A fitted model's guesses for real and hypothetical materials:

ordered Cd₀.₂₅Zn₀.₇₅S (space group I4mm) by ML-DD-RSH-CAM with spin-orbit coupling → estimated band gap 3.55 eV
PtS₂ monolayer/Zn(0001) interface by ML-r2SCAN+rVV10 with HSE06 band edges (remark: this method failed a lab check) → electron barrier 0.66 eV
Ca3NiB4 (space group P-43m), neutral B vacancy, B-rich by ML-DFT (r2SCAN) → formation energy 1.77 eV
YTi–a-SiO₂ interface by ML-DFT (r2SCAN) (remark: a learned potential made the glass) → unrelaxed work of separation 3.16 J/m²
BaSbTe₂Br(101) surface (space group Pnma) by ML-r2SCAN+rVV10 → ionization energy 5.27 eV
R-3m LiRhO2(0001) on I-42d CuGaSe2(103) by ML-r2SCAN+rVV10 with HSE06 band edges → valence offset (film less substrate) -0.44 eV
AgTiMoO6 (space group P1), (01-1) surface by ML-DFT (r2SCAN) → ionization energy 7.32 eV
Sc₄Rh₂PtGa (space group P3̄1m) by ML-r2SCAN, quasi-harmonic to first order → mean linear thermal expansion at 300 K by r2SCAN 11.8 10⁻⁶/K
elemental tin (space group I4₁/amd), isolated Mn impurity by ML-DFT (r2SCAN) → heat of solution from its element 0.54 eV
Nb2Cr4Te9 (space group Fdd2), (010) surface by ML-r2SCAN+rVV10 → surface energy 0.58 J/m2
Pd(001) on ZnF₂(110) (rutile structure) by ML-r2SCAN+rVV10 with HSE06 band edges → electron barrier 1.85 eV
AgRu–a-Al₂O₃ interface by ML-DFT (r2SCAN) (remark: a learned potential made the glass; this method failed a lab check) → effective work function 4.10 eV
film of P6₃/mmc V₂AlC(101̄0) on P6₃mc ZnO(101̄0) by ML-r2SCAN+rVV10 with HSE06 band edges (remark: this method failed a lab check) → electron barrier -0.07 eV
TbCoC₂(010) surface (space group Amm2) by ML-DFT (r2SCAN) → adsorption energy of H by r2SCAN -0.97 eV
a-Fe-Co-Ta-Si (22 at.% Co, 14 at.% Ta and 10 at.% Si, balance Fe) by ML-DFT (r2SCAN) (remark: a learned potential made the glass) → density 9.50 g/cm³
Cs₆CdSc₄TiSe₁₂(131) surface (space group P2/m) by ML-DFT (r2SCAN) → ionization energy 4.17 eV